{"compound": "ordered PSBr0.5Cl0.5", "space_group": "Pmm2", "method": "ML-HSE", "predicted energy gap [eV]": 2.04}
{"compound": "Y2LiSi2", "space_group": "P63mc", "method": "ML-HSE", "predicted energy gap [eV]": 0.00}
{"compound": "Sc5Al10Ga18Te3", "space_group": "P4/mmm", "method": "ML-HSE", "predicted energy gap [eV]": 0.00}
{"compound": "HfMnPt2Se8", "space_group": "P2/m", "method": "ML-HSE", "predicted energy gap [eV]": 0.00}
{"compound": "Cu2Ga2Te3Se", "space_group": "C2", "method": "ML-HSE06 with spin-orbit coupling", "predicted energy gap [eV]": 1.21}
{"compound": "CsNiBe2F8", "space_group": "R-3", "method": "ML-HSE", "predicted energy gap [eV]": 3.12}
{"compound": "FeTi22SbO48", "space_group": "Cmm2", "method": "ML-HSE", "predicted energy gap [eV]": 3.48}
{"compound": "LaF3", "space_group": "Fd-3", "method": "ML-DD-RSH-CAM with spin-orbit coupling", "predicted energy gap [eV]": 11.26}
{"compound": "KBaCrH6", "space_group": "F-43m", "method": "ML-HSE", "predicted energy gap [eV]": 4.68}
{"compound": "Nb2V2SiO9", "space_group": "P-1", "method": "ML-HSE", "predicted energy gap [eV]": 1.57}
{"compound": "Li5Tc2F13", "space_group": "C2/m", "method": "ML-HSE", "predicted energy gap [eV]": 4.11}
{"compound": "La3In5O12", "space_group": "Ia-3d", "method": "ML-GW (G0W0@r2SCAN)", "predicted energy gap [eV]": 4.03}